{"formula": "MgBeGa2O5", "sg": "#35", "case": "at 300 K", "xc": "ML-DFT (r2SCAN)", "constant-volume volumetric heat capacity ρc_v [MJ/(m³ K)]": 3.00}
{"formula": "BeWO4", "sg": "Cmcm", "xc": "ML-DFT (r2SCAN)", "r2SCAN gap without SOC [eV]": 2.87}